| formula | space group | system | theory | remark | (0/-) charge transition level above the VBM [eV] |
|---|---|---|---|---|---|
| cubic Y$_3$ScO$_6$ | Ia$\bar{3}$ | vanadium atom occupying a scandium lattice site | ML-HSE06 hybrid DFT | further charges may be stable | 4.1 |
| Sr3AlN3 | Cmce | N on Al's site | ML-HSE06 hybrid DFT | further charges may be stable | 1.9 |
| monoclinic CaAl$_2$O$_4$ | P2$_1$/m | gadolinium atom occupying a calcium lattice site | ML-r²SCAN with HSE06 band edges | further charges may be stable; 4f levels left out | 6.4 |
| hexagonal ScAlCO | P6$_3$mc | magnesium atom occupying an aluminum lattice site | ML-HSE06 hybrid DFT | further charges may be stable | 0.1 |
| orthorhombic Ba$_2$VN$_3$ | Cmce | carbon atom occupying a nitrogen lattice site | ML-HSE06 hybrid DFT | further charges may be stable | 1.0 |
| cubic Y$_2$MgSe$_4$ | Fd$\bar{3}$m | sulfur atom occupying a magnesium lattice site | ML-DD-RSH-CAM | further charges may be stable | 1.7 |
| CuAl3Te5 | P-3 | N on Te's site | ML-r²SCAN+rVV10 with HSE06 band edges | further charges may be stable | 0.2 |
| tetragonal ordered In$_{0.5}$Ga$_{0.5}$As | P$\bar{4}$m2 | arsenic self-interstitial | ML-HSE06 hybrid DFT | further charges may be stable | 0.8 |
| monoclinic Ga$_2$Te$_5$ | C2/m | tellurium vacancy | ML-r²SCAN+rVV10 with HSE06 band edges | further charges may be stable | 0.7 |
| rhombohedral Sr$_3$(PO$_4$)$_2$ | R$\bar{3}$m | lithium atom occupying a strontium lattice site | ML-DD-RSH-CAM | further charges may be stable | 2.0 |
| rhombohedral Bi$_2$Se$_3$ | R$\bar{3}$m | tin atom occupying a bismuth lattice site | ML-r²SCAN+rVV10 with HSE06 band edges | further charges may be stable | 0.4 |
| La3Cu3Bi4 | I-43d | Sn on Bi's site | ML-r²SCAN+rVV10 with HSE06 band edges | further charges may be stable | 0.0 |
| C2S7 | P21/c | Cl on S's site | ML-r²SCAN+rVV10 with HSE06 band edges | further charges may be stable | 1.3 |
| monoclinic Mg$_2$P$_2$O$_7$ | C2/m | carbon atom occupying an oxygen lattice site | ML-HSE06 hybrid DFT | further charges may be stable | 2.8 |
| monoclinic Zn$_3$O(SO$_4$)$_2$ | P2$_1$/m | fluorine atom occupying an oxygen lattice site | ML-DD-RSH-CAM | further charges may be stable | 6.2 |
| trigonal Ca$_2$MgO$_3$ | P$\bar{3}$m1 | chromium atom occupying a calcium lattice site | ML-r²SCAN with HSE06 band edges | further charges may be stable | 5.0 |